Machine-learning estimates, not calculations

formula & method & remark & work of separation [J/m²] \\
\hline
Fd-3m Bi2Sn2O7(110) on Fm-3m PbSe(110) & estimated r2SCAN+rVV10 & - & 0.43 \\
ScTaO$_{4}$(110) (P2/c) deposited on Ba$_{2}$HfS$_{4}$(001) (I4/mmm) & estimated r2SCAN+rVV10 & - & 0.89 \\
Sr$_{3}$As$_{4}$(110) (Fdd2) deposited on AgLaOS(102) (P4/nmm) & estimated r2SCAN+rVV10 & - & 0.87 \\
Ag(001) in contact with W-ended CuAl2-structured W$_{2}$B(001) & estimated r2SCAN+rVV10 & this method has passed no lab check, and failed one on pairs that react & 3.3 \\
BaAg$_{2}$(112) (Imma) deposited on NaMgAs(101) (P4/nmm) & estimated r2SCAN+rVV10 & this method failed a lab check: work of separation & 0.99 \\
Rh(001) in contact with orthorhombic perovskite-structured SrHfO$_{3}$(001) & estimated r2SCAN+rVV10 & this method failed a lab check: a work of adhesion's change between two substrates & 1.69 \\
Ti$_{2}$GaC(0001) (P6$_{3}$/mmc) deposited on GdAlO$_{3}$(110) (Pnma) & estimated r2SCAN+rVV10 & this method failed a lab check: work of separation & 2.81 \\
SrN$_{6}$(001) (Fddd) deposited on ZrS$_{2}$(0001) (P$\bar{3}$m1) & estimated r2SCAN+rVV10 & - & 0.16 \\
Zr(0001) in contact with orthorhombic perovskite-structured LaScO$_{3}$(001) & estimated r2SCAN+rVV10 & this method failed a lab check: a work of adhesion's change between two substrates & 2.14 \\
Pm-3m KMgF3(100) on Pnma CaH2(011) & estimated r2SCAN+rVV10 & - & 0.73 \\
Co$_{2}$FeAl(110) (Fm$\bar{3}$m) deposited on MoN(11$\bar{2}$0) (P6$_{3}$mc) & estimated r2SCAN+rVV10 & - & 3.29 \\
Ti$_{3}$O(10$\bar{1}$0) (P$\bar{3}$1c) deposited on Cd(10$\bar{1}$0) (P6$_{3}$/mmc) & estimated r2SCAN+rVV10 & - & 2.53 \\
VTc(110) (Pm$\bar{3}$m) deposited on Bi$_{4}$Te$_{3}$(10$\bar{1}$4) (R$\bar{3}$m) & estimated r2SCAN+rVV10 & this method failed a lab check: work of separation & 2.6 \\
ZnSnF$_{6}$(11$\bar{2}$0) (R$\bar{3}$) deposited on ZnPdF$_{6}$(0001) (R$\bar{3}$) & estimated r2SCAN+rVV10 & - & 0.19 \\
P-6m2 NbN(10-10) on P21/c HfO2(11-1) & estimated r2SCAN+rVV10 & this method failed a lab check: work of separation & 1.3 \\
Zr(0001) in contact with Ca-ended orthorhombic perovskite-structured CaZrO$_{3}$(010) & estimated r2SCAN+rVV10 & this method failed a lab check: a work of adhesion's change between two substrates & 1.68 \\
Yb(110) (Fm$\bar{3}$m) deposited on PbF$_{2}$(111) (Fm$\bar{3}$m) & estimated r2SCAN+rVV10 & this method failed a lab check: work of separation & 1.44 \\
V$_{2}$C(010) (Pbcn) deposited on TaSe$_{3}$(001) (P2$_{1}$/m) & estimated r2SCAN+rVV10 & - & 2.19 \\
AlGaAs$_{2}$(100) (P$\bar{4}$m2) [zincblende (110)] deposited on Se(10$\bar{1}$0) (P3$_{1}$21) & estimated r2SCAN+rVV10 & - & 0.55 \\
InTe(110) (Fm$\bar{3}$m) deposited on ScB$_{2}$(10$\bar{1}$1) (P6/mmm) & estimated r2SCAN+rVV10 & - & 1.83 \\
Fd-3m LaPt2(111) on R-3c Ga2O3(01-12) & estimated r2SCAN+rVV10 & this method failed a lab check: work of separation & 2.64 \\
Ag(001) on Nb2O5(110) (B-type pentoxide structure) & estimated r2SCAN+rVV10 & this method failed a lab check: a work of adhesion's change between two substrates & 0.78 \\
HfRu(110) (Pm$\bar{3}$m) deposited on Ru(0001) (P6$_{3}$/mmc) & estimated r2SCAN+rVV10 & - & 4.86 \\
Ru$_{7}$B$_{3}$(10$\bar{1}$0) (P6$_{3}$mc) deposited on Ga$_{2}$O$_{3}$(01$\bar{1}$2) (R$\bar{3}$c) & estimated r2SCAN+rVV10 & this method failed a lab check: work of separation & 1.94 \\